Machine-learning estimates, not calculations

crystal  theory  remark  W<sub>sep</sub> [J m⁻²]
film of cubic CoGa(110) on tetragonal CuAlS<sub>2</sub>(101)  ML-estimated r2SCAN+rVV10  this method failed a lab check: work of separation  1.15
film of rock-salt InTe(110) on monoclinic MoO<sub>2</sub>(10-1)  ML-estimated r2SCAN+rVV10  -  0.55
Al<sub>3</sub>Sc(111) on top of TaN(11−20) (ε-TaN type)  ML-estimated r2SCAN+rVV10  this method has passed no lab check, and failed one on pairs that react  2.18
film of tetragonal PbF<sub>4</sub>(001) on stannite Cu<sub>2</sub>CdGeTe<sub>4</sub>(001)  ML-estimated r2SCAN+rVV10  -  1.45
film of wurtz-stannite Cu<sub>2</sub>MgSiS<sub>4</sub>(010) on rhombohedral BaTiF<sub>6</sub>(11-20)  ML-estimated r2SCAN+rVV10  -  0.21
film of CsCl-type TmTl(111) on cubic CdTe(111)B  ML-estimated r2SCAN+rVV10  this method failed a lab check: work of separation  1.63
I4/mmm Sr3Ti2O7(001) on Pbca PdS2(001)  ML-estimated r2SCAN+rVV10  -  0.56
film of orthorhombic TiSi(110) on rhombohedral RbSmO<sub>2</sub>(10-14)  ML-estimated r2SCAN+rVV10  this method failed a lab check: work of separation  1.03
film of L21 Co<sub>2</sub>FeAl(100) on tetragonal CuInSe<sub>2</sub>(110)  ML-estimated r2SCAN+rVV10  this method failed a lab check: work of separation  2.07
film of orthorhombic Co<sub>2</sub>Si(101) on orthorhombic PtGe(101)  ML-estimated r2SCAN+rVV10  -  4.07
P4/mmm CuAu(001) on C2/m BiSe2(100)  ML-estimated r2SCAN+rVV10  this method failed a lab check: work of separation  2.02
film of cubic LaCd(110) on orthorhombic FeSe<sub>2</sub>(101)  ML-estimated r2SCAN+rVV10  this method failed a lab check: work of separation  2.04